# Learned estimates of DFT results

Formula  Space group  System  Functional  Result
RaSr4O5  C2/m, #12  neutral missing strontium atom (v(Sr)), in the strontium-rich limit  ML-DFT-r2SCAN  ΔE_f without atomic relaxation 9.0 eV
TlNb3O9  I-4, #82  -  ML-DFT-r2SCAN  hydrostatic piezoelectric strain coefficient (magnitude) 0.82 pC/N
CrIrAlO6  Pnn2  -  ML-r2SCAN+U  total density of states (TDOS) at E_F 0.152 per eV per atom
Al6Ir2PtRh3  Cmmm, #65  -  ML-DFT-r2SCAN  absorptive part of the interband relative permittivity at 2 eV 13.0